Properties predicted by machine learning (not calculations).

When the (01-15) surface of Mg8Ni7Ag2Rh7In8 (space group R3) is calculated with ML-RPBE, the adsorption energy of C by RPBE is 2.1 eV.

We ran an ML model of the study of adsorption in HSE06 (starting from r2SCAN+rVV10's structures) on the (100) surface of YCu4Ag (space group F-43m) and found that its adsorption energy of S by HSE06 is -2.6 eV.